Q: What does ML-r²SCAN+rVV10 give for triclinic Cs7SiAs7S15(11-1) (P1)?
A: The surface energy is 0.2 J/m².